Approximate values from a learned model for known or invented materials (not simulated directly):

When K$_6$Ce$_2$Tl$_4$CoSe$_{10}$ (space group Cmcm, no. 63) is calculated with ML-r2SCAN and r2SCAN+rVV10, the static ε$_r$ is 15.7.
We ran ML-HSEsol on Rb$_2$HgSnSe$_4$ (space group I$\bar{4}$2m, no. 121) and found that its static ε$_r$ is 9.5.